# Properties predicted by machine learning for real and hypothetical materials

SbTe5 (space group P2/m, no. 10), (11-1) face
functional: ML-r²SCAN+rVV10
vacuum work function: 4.76 eV

BaCNi (space group Pnma, no. 62)
functional: ML-DFT-r2SCAN
ΔHf: -0.03 eV per atom

AsCoMo2S4 (space group P1, no. 1)
functional: ML-DFT-HSE06
ion-clamped dielectric constant: 14.4

magnesium aluminate (001)/sodium(110) interface
functional: ML-r²SCAN+rVV10 with HSE06 band edges
n-type Schottky barrier: 1.74 eV